1. amorphous Ge28Ga26Sb6S40: ML-r2SCAN+D3 (remark: a learned potential made the glass) predicted electronic gap not counting tail states 1.60 eV